Predictions of a model fitted to DFT for materials that may not exist:

ML-HSEsol run on Ba2SrO2Cl2 in C2/m finished: ε∞ = 3.02
ML-DFT (r2SCAN) run on MgNb6O16 in Pm finished: ε_elec from r2SCAN = 5.27
ML-DFT (r2SCAN) run on Sr11Sc14O32 in C2 finished: ε∞ = 3.88
ML-hybrid DFT (HSE06) run on Ba2Sr2As2O in I4/mmm finished: ε∞ = 6.88
ML-DFT (r2SCAN) run on BaY2GeO3N2 in I4cm finished: ε_elec from r2SCAN = 4.89
ML-r²SCAN and r²SCAN+rVV10 run on CdMgS2 in R3m finished: ε∞ = 4.55
ML-hybrid DFT (HSE06) run on AlSiCN in P3m1 finished: ε∞ = 5.14
ML-hybrid DFT (HSE06) run on H16WC12SO3 in P21/m finished: ε∞ = 3.02
ML-hybrid DFT (HSE06) run on ErNbO3 in Pnma finished: ε∞ = 6.09
ML-DFT (r2SCAN) run on Lu2Ti2O7 in Fd-3m finished: ε∞ = 5.53
ML-hybrid DFT (HSE06) run on SnMgF6 in P-1 finished: ε∞ = 2.00
ML-r²SCAN and r²SCAN+rVV10 run on K3BiSe4 in Pnma finished: ε∞ = 4.95
ML-DFT (r2SCAN) run on LiVRhIn in F-43m finished: ε∞ = 29.7
ML-hybrid DFT (HSE06) run on AgCrO2 in R-3m finished: ε∞ = 5.87
ML-r²SCAN+rVV10 and HSE06 run on CsPrMnTe3 in Cmcm finished: ε∞ = 5.79
ML-hybrid DFT (HSE06) run on K2TlVCl6 in P-1 finished: ε∞ = 3.06
ML-r²SCANh run on Be3ZrGe2N6 in P31m finished: ε∞ = 5.53
ML-hybrid DFT (HSE06) run on AlGaAs2O2F6 in C2/m finished: ε∞ = 2.50
ML-DFT (r2SCAN) run on HgZnSi2As4 in I-4 finished: ε∞ = 12.9
ML-DFT (r2SCAN) run on BaAl12O19 in P63mc finished: ε∞ = 3.14
ML-hybrid DFT (HSE06) run on YAuO3 in Pbcm finished: ε∞ = 4.85
ML-DFT (r2SCAN) run on tetragonal NiRh2O4 finished: ε∞ = 8.1
ML-r²SCAN and r²SCAN+rVV10 run on SnS in Pnma finished: ε∞ = 12.6
ML-r²SCAN+U and HSE06 run on Ba2CoTeO6 in C2/m finished: ε∞ = 3.92
ML-hybrid DFT (HSE06) run on Ag2HgGeSeS3 in P1 finished: ε∞ = 6.81
ML-r²SCAN and r²SCAN+rVV10 run on Ba7GePb7S15 in R-3m finished: ε∞ = 7.49
ML-r²SCAN+U and HSE06 run on Na4NiTeO6 in P-1 finished: ε∞ = 3.07
ML-hybrid DFT (HSE06) run on Sc2WN4 in Cm finished: ε∞ = 7.65
ML-hybrid DFT (HSE06) run on CaHf2CdO6 in R-3c finished: ε∞ = 3.95
ML-HSE06, on the structure from r²SCAN run on BaLu2Te4 in Pnma finished: high-frequency dielectric constant (HSE06) = 7.28
ML-r²SCAN and r²SCAN+rVV10 run on PtS2 in R-3m finished: ε∞ = 11.1
ML-r²SCAN and r²SCAN+rVV10 run on AgZn2GaTe4 in Cm finished: ε∞ = 9.3